| Compound | Method | Remark | Ideal work of separation (W_sep) [J m-2] |
|---|---|---|---|
| W(110)/MgO(110) interface | ML-r2SCAN+rVV10 | this method failed a lab check | 2.25 |
| CuPd(110) on Ni2B(101) (CuAl2 structure) | ML-r2SCAN+rVV10 | this method failed a lab check | 3.85 |
| Zn(0001)/Ni2Si(100) interface | ML-r2SCAN+rVV10 | this method failed a lab check | 2.35 |
| Os(0001) on IrO2(100) (rutile structure) | ML-r2SCAN+rVV10 | this method failed a lab check | 3.37 |
| Cu(111)/Pt2Si(100) interface | ML-r2SCAN+rVV10 | this method failed a lab check | 3.18 |
| V(110)/NbB(111) interface | ML-r2SCAN+rVV10 | this method failed a lab check | 5.07 |
| K(110) on LiF(001) (rock salt structure) | ML-r2SCAN+rVV10 | this method failed a lab check | 0.19 |
| Bi(0001)/SrO(110) interface | ML-r2SCAN+rVV10 | this method failed a lab check | 0.73 |
| K(110)/LiAlO2(100) interface | ML-r2SCAN+rVV10 | this method failed a lab check | 0.20 |
| AgMg(110)/Ta2Si(101) interface | ML-r2SCAN+rVV10 | this method failed a lab check | 2.61 |
| Pb(001)/ZrSi(111) interface | ML-r2SCAN+rVV10 | this method failed a lab check | 1.30 |
| Bi(0001)/CaO(001) interface | ML-r2SCAN+rVV10 | this method failed a lab check | 0.33 |
| CuAu(101) on Ga2O3(11−20) (corundum structure) | ML-r2SCAN+rVV10 | this method failed a lab check | 1.05 |
| Cr(110)/CoSi(110) interface | ML-r2SCAN+rVV10 | this method failed a lab check | 3.96 |
| CuZn(110) on Ta2C(01−12) (anti-CdI2 structure) | ML-r2SCAN+rVV10 | this method failed a lab check | 3.26 |
| Cu3Au(111)/LiF(001) interface | ML-r2SCAN+rVV10 | this method failed a lab check | 0.37 |